# ML estimates for materials that may not exist (not simulated directly)

- Pt<sub>3</sub>CuZr<sub>3</sub> [Imm2]: ML-DFT-r2SCAN intraband plasma frequency 3.47 eV
- amorphous Si-In-Y-O-N (cation ratio Si:In:Y = 42:33:25, N/(N+O) = 0.64): ML-r2SCAN+rVV10 (remark: a learned potential made the glass) Young's modulus 127 GPa
- amorphous Ge–Si–As–Te (18 at.% Ge, 5 at.% Si, 46 at.% As and 31 at.% Te): ML-r2SCAN+D3 (remark: a learned potential made the glass) E<sub>form</sub> 0.08 eV/atom
- MgSn3S2O10F6 [P63], (11-20) surface: ML-r2SCAN+rVV10 surface formation energy 0.67 J m⁻²